Estimates, from a fitted model

Each compound, then its ML-estimated unit-cell parameter c [nm]
Mg3Ti2O5F4 (I4/mmm) | 1.283
CaB9N (R-3m) | 1.489
TiMnP (I4/mmm) | 0.4170
SrGa2Ge2 (P-3m1) | 0.761
Eu5Co3 (I4/mcm) | 0.861
LaFe0.79Zn0.21O3 (R-3c) | 1.665
Ca2NBr (R-3m) | 2.283
CsScS2 (R-3m) | 2.360
Rb4Li2IrGe4O13 (P4nc) | 0.690
Zr0.25Ti0.75Mn0.145Se2 (P-3m1) | 0.962
Y3CoGaSe7 (P63) | 0.609
Ho2CuO4 (I41/amd) | 1.198
NbRhN (P63/mmc) | 0.742
Tm3Zn4Co29B10 (P4/nmm) | 0.652
MnRu2O6 (P-31m) | 0.4290
TbNi0.703Pd0.037Bi1.9 (P4/nmm) | 0.958
Pt0.26Gd0.74 (R-3m) | 0.792
Si2Mo4As6O25 (P-3) | 0.721
Sr4Fe3Ge3O15 (P63/m) | 0.720
LiTlC4N4 (I41/a) | 1.238
Pb2CI2O3 (P4/mbm) | 0.884
CeNi8PdGe4 (I4/mcm) | 0.818
Ti5Ge3N (P63/mcm) | 0.581
NaSe2Hg (P-6m2) | 0.995